A fitted model's guesses for known or invented materials:

When melt-quenched amorphous Ga<sub>0.21</sub>Si<sub>0.69</sub>Te<sub>0.1</sub> is calculated with ML-HSE06 (remark: a learned potential made the glass), the predicted energy gap excluding band tails is 1.87 eV.